Q: What does ML-r2SCAN+rVV10 with HSE06 band edges give for cubic KCl(100)/orthorhombic RbO(011), lattice match 2?
A: The conduction band offset Ec(film) − Ec(substrate) is -0.88 eV.

Task: estimate the ML-r²SCAN result for LaGaFeSi2B2 (P4/mmm).
Answer: F_vib(200 K) 45.2 meV per atom

Task: estimate the ML-r2SCAN+rVV10 result for CdAl2Te2Se2 (C2).
Answer: conduction-band density-of-states effective mass 0.237 m_0

Q: What does ML-r²SCAN give for MgIr5S (P4/mmm)?
A: The visible light transmittance of a 10 nm film is 17.2 %.

Task: estimate the ML-r2SCAN+rVV10 and r2SCAN result for Ca2MgSb2 (Cmc21).
Answer: largest longitudinal piezoelectric stress constant 1.00 C m⁻²

Q: What does ML-r²SCAN give for CePt4P2 (Pnma)?
A: The net magnetization is 0.001 μB per atom.

Q: What does ML-r2SCAN+U give for Ca3MgFe2(CO3)6 (P-1)?
A: The highest longitudinal-optic mode frequency at the Brillouin zone centre is 1627 1/cm.

Task: estimate the ML-r2SCAN+rVV10 result for Cs4RaCl6 (R-3c).
Answer: conduction-band density-of-states effective mass 0.41 m_0